At the ML-r2SCAN level, La₁₂AlSn₅ (Immm, orthorhombic) shows a single-crystal elastic constant C12 of 30 GPa. According to ML-r2SCAN, La₈Ir₂PdRh₃ (Pmm2, orthorhombic) has a speed of sound (longitudinal) of 3.25 km/s.